formula  symmetry  method  plasma frequency [eV]
VFeOsRu  No. 47  ML-r2SCAN meta-GGA  4.23
HfMn2Al10  Cmcm  ML-r2SCAN meta-GGA  2.13
Co$_3$PtS  No. 63  ML-r2SCAN meta-GGA  3.17
HfZrCoSi$_2$  No. 12  ML-r2SCAN meta-GGA  2.28
In2Sn5  Immm  ML-r2SCAN meta-GGA  8.41
Hf$_6$NS  No. 148  ML-r2SCAN meta-GGA  2.42
ScAgZnTb  No. 216  ML-r2SCAN meta-GGA  4.51
Ca9Al9In7Cu34  C2/m  ML-r2SCAN meta-GGA  3.71
Y$_6$WSe$_2$  No. 189  ML-r2SCAN meta-GGA  1.64
La$_2$Mg$_2$Cu$_6$PdPt  No. 25  ML-r2SCAN meta-GGA  4.11
BaIrInSn$_2$  No. 119  ML-r2SCAN meta-GGA  3.76
Ta$_3$Mg  No. 150  ML-r2SCAN meta-GGA  2.92
Sc$_2$Co$_3$GaGe$_4$  No. 1  ML-r2SCAN meta-GGA  2.67
Ti$_3$Ir$_2$Pt  No. 10  ML-r2SCAN meta-GGA  4.23
Cu$_6$MgSe  No. 225  ML-r2SCAN meta-GGA  5.13
YNbGe  No. 139  ML-r2SCAN meta-GGA  3.38